Estimates for ideal, clean interfaces

crystal & method & remark & work of interfacial separation [J/m²] \\
\hline
I-42d CuAlS2(101) on Fm-3m KCl(100) & ML-estimated r2SCAN+rVV10 & - & 0.3 \\
P-3m1 TiTe2(0001) on C2/c BiO2(111) & ML-estimated r2SCAN+rVV10 & this method failed a lab check: work of separation & 0.6 \\
Pm-3m TmAu (110)/P4/mmm TaRu (110) & ML-estimated r2SCAN+rVV10 & - & 3.4 \\
I4/mcm Ta2B (001)/P63/mmc CuScO2 (11-22) & ML-estimated r2SCAN+rVV10 & this method failed a lab check: work of separation & 3 \\
P63/mmc PtSb (10-10)/P21/m NbSe3 (001) & ML-estimated r2SCAN+rVV10 & - & 0.5 \\
Pnma Ni2Ge (101)/P63/m Sr3GaN3 (10-11) & ML-estimated r2SCAN+rVV10 & this method failed a lab check: work of separation & 1.5 \\
Pnnm RuP2 (010)/I-42d SiO2 (101) & ML-estimated r2SCAN+rVV10 & - & 1.8 \\
P63/mmc Sr (10-10)/C2/c Cu6Sn5 (001) & ML-estimated r2SCAN+rVV10 & - & 1.8 \\